Properties predicted by machine learning for materials that may not exist:

* PaOs<sub>2</sub> intermetallic [Fd-3m]: ML-r²SCAN estimated band-gap energy 0.0 eV
* film of cobalt(110) [Fm-3m] on titanium digermanide (010) [Fddd]: ML-r²SCAN+rVV10 (remark: this method failed a lab check) work of separation W<sub>sep</sub> 3.5 J/m2
* amorphous Si73B20La7 oxide: ML-r²SCAN+rVV10 (remark: a learned potential made the glass) formation energy per atom -3.0 eV atom⁻¹
* ZrTi3N4 [Pm-3m]: ML-r²SCAN (remark: without LO-TO splitting) top zone-centre optical mode 589 1/cm
* K2CaSiO4 [I-42m], (100) surface, from the bulk band edges: ML-HSE E<sub>vac</sub> − E<sub>VBM</sub> 6.7 eV
* ZnH<sub>4</sub>N<sub>4</sub>O<sub>4</sub> [C2/c]: ML-r²SCAN total (electronic + ionic) dielectric constant 5.0
* Zr<sub>2</sub>Ag on a β-Ga<sub>2</sub>O<sub>3</sub>(001) substrate: ML-r²SCAN specific interfacial energy -3.9 J/m2
* Ba<sub>2</sub>TeS [R3m], temperature: 300: ML-r²SCAN+rVV10 mean κ<sub>lat</sub> at 300 K with no phonon–isotope scattering (r2SCAN phonon BTE) 2.6 W/(m K)